Surrogate-model predictions

{"formula": "Pm-3m LaSn3(110)/Fm-3m Rh2P(110)", "xc": "ML-r²SCAN+rVV10", "separation work [J m-2]": 2.44}
{"formula": "Fm-3m YSe(100) on Fm-3m Co2MnSn(100)", "xc": "ML-r²SCAN+rVV10", "separation work [J m-2]": 2.69}
{"formula": "Pm-3n Nb3Au(111)/Fm-3m Cs2TeBr6(111)", "xc": "ML-r²SCAN+rVV10", "remark": "this method failed a lab check: work of separation", "separation work [J m-2]": 1.56}
{"formula": "Cmcm CrB(021)/I4/mmm Dy2O2Te(101)", "xc": "ML-r²SCAN+rVV10", "remark": "this method failed a lab check: work of separation", "separation work [J m-2]": 2.15}
{"formula": "P6/mmm YCu5(0001) on Pm-3m SrHg(111)", "xc": "ML-r²SCAN+rVV10", "separation work [J m-2]": 2.02}
{"formula": "interface between Ti(0001) and Pd2Si(0001)", "xc": "ML-r²SCAN+rVV10", "remark": "this method has passed no lab check, and failed one on pairs that react", "ideal work of separation (W_sep) [J m-2]": 4.02}
{"formula": "Pa-3 PdAs2(100) on P4/mmm NbRu(101)", "xc": "ML-r²SCAN+rVV10", "separation work [J m-2]": 3.2}
{"formula": "P212121 GeF2(101) on I-42d SiO2(101)", "xc": "ML-r²SCAN+rVV10", "separation work [J m-2]": 2.13}
{"formula": "Pm-3m PrMg(111)/R-3m Ti8C5(0001)", "xc": "ML-r²SCAN+rVV10", "separation work [J m-2]": 2.8}
{"formula": "I-4 Zr3Te(110)/P-3m1 MgAl2C2(0001)", "xc": "ML-r²SCAN+rVV10", "remark": "this method failed a lab check: work of separation", "separation work [J m-2]": 3.18}
{"formula": "R-3m PdCoO2(01-12)/Fd-3m LiZn(110)", "xc": "ML-r²SCAN+rVV10", "separation work [J m-2]": 2.61}
{"formula": "I41/amd ZrSiO4(100) on Fm-3m K2PdCl6(111)", "xc": "ML-r²SCAN+rVV10", "separation work [J m-2]": 0.54}